monoclinic BiSb3O9 (P2_1/m), Pb replacing Bi (Pb(Bi))
functional: ML-r²SCAN with HSE06 band edges
remark: further charges may be stable
(0/−1) thermodynamic transition level above the valence band edge: 1.22 eV

tetragonal V4W4Mo3 (I4/mmm)
functional: ML-r2SCAN
plasma energy ħω_p: 6.34 eV

GdSi2 on an InAlAs2(110) substrate
functional: ML-r2SCAN
interfacial energy per unit area (γ_int): -0.23 J/m^2

crystalline MoZrN2/amorphous HfO2 stack, interfacial oxygen 7 nm⁻²
functional: ML-r2SCAN
remark: a learned potential made the glass; this method failed a lab check
effective work function of the metal on the dielectric: 4.84 eV